Crystal & Functional & Remark & Formation energy [eV/atom] \\
\hline
non-crystalline SiO$_2$-Al$_2$O$_3$-CaO (molar ratio 76.5:9.3:14.2) & ML-r2SCAN+rVV10 & a learned potential made the glass & -3.07 \\
non-crystalline B$_2$O$_3$-Sc$_2$O$_3$-Al$_2$O$_3$ (22 mol% Sc$_2$O$_3$ and 10 mol% Al$_2$O$_3$, balance B$_2$O$_3$) & ML-r2SCAN+rVV10 & a learned potential made the glass & -2.89 \\
non-crystalline P$_{38}$As$_{28}$Ge$_{22}$S$_{12}$ & ML-r2SCAN+rVV10 & a learned potential made the glass & 0.03 \\
non-crystalline Se$_{84}$In$_{11}$Ga$_5$ & ML-r2SCAN+rVV10 & a learned potential made the glass & -0.16 \\
non-crystalline SnO$_2$-Ta$_2$O$_5$-GeO$_2$ (molar ratio 67.5:22.7:9.8) & ML-r2SCAN+rVV10 & a learned potential made the glass & -2.24 \\
non-crystalline ZrO$_2$-TiO$_2$ (32 mol% TiO$_2$, balance ZrO$_2$) & ML-r2SCAN+rVV10 & a learned potential made the glass & -3.56 \\
a-Ti$_{49}$Cu$_{21}$Ni$_{17}$P$_{13}$ & ML-DFT-r2SCAN & a learned potential made the glass & -0.39 \\
a-Co$_{44}$B$_{20}$Ni$_{19}$Ta$_{17}$ & ML-DFT-r2SCAN & a learned potential made the glass & -0.08 \\
non-crystalline Nb$_{38}$As$_{34}$Te$_{28}$ & ML-r2SCAN+rVV10 & a learned potential made the glass & -0.30 \\
amorphous Si59Mo22N19 oxynitride with 50% N & ML-r2SCAN+rVV10 & a learned potential made the glass & -1.70 \\
a-Fe$_{68}$B$_{16}$Zr$_{16}$ & ML-DFT-r2SCAN & a learned potential made the glass & -0.01 \\
non-crystalline SiO$_2$-Al$_2$O$_3$-TiO$_2$-CaO (molar ratio 61.7:14.3:13.7:10.3) & ML-r2SCAN+rVV10 & a learned potential made the glass & -3.09 \\
non-crystalline In$_2$O$_3$-SiO$_2$-ZnO (molar ratio 34.2:48.3:17.4) & ML-r2SCAN+rVV10 & a learned potential made the glass & -2.23 \\
non-crystalline B$_{0.48}$N$_{0.44}$H$_{0.08}$ (mass density 2.896 g cm⁻³) & ML-r2SCAN+rVV10 & a learned potential made the glass & -0.80 \\
non-crystalline Sb$_{52}$Se$_{26}$S$_{15}$W$_7$ & ML-r2SCAN+rVV10 & a learned potential made the glass & -0.11 \\
amorphous Fe73Si13Ta14 & ML-DFT-r2SCAN & a learned potential made the glass & 0.01 \\
non-crystalline ZrO$_2$-Sc$_2$O$_3$ (molar ratio 93:7) & ML-r2SCAN+rVV10 & a learned potential made the glass & -3.69 \\
amorphous As50Ag13S37 & ML-r2SCAN+rVV10 & a learned potential made the glass & 0.02 \\
non-crystalline SiO$_2$-Y$_2$O$_3$ (molar ratio 88.9:11.1) & ML-r2SCAN+rVV10 & a learned potential made the glass & -3.13 \\
non-crystalline SnO$_2$-MgO-GeO$_2$ (molar ratio 58:28:14) & ML-r2SCAN+rVV10 & a learned potential made the glass & -2.01 \\
non-crystalline Ta$_{0.54}$Ga$_{0.27}$Sc$_{0.19}$O$_{0.65}$N$_{0.93}$ & ML-r2SCAN+rVV10 & a learned potential made the glass & -1.92 \\
non-crystalline Zr$_{41}$Se$_{31}$Ga$_{28}$ & ML-r2SCAN+rVV10 & a learned potential made the glass & -0.82 \\
non-crystalline H$_{53}$O$_{37}$Sb$_{10}$ (mass density 1.553 g cm⁻³) & ML-r2SCAN+rVV10 & a learned potential made the glass & -0.97 \\
non-crystalline Sb$_{28}$Ge$_{27}$S$_{24}$In$_{21}$ & ML-r2SCAN+rVV10 & a learned potential made the glass & -0.12 \\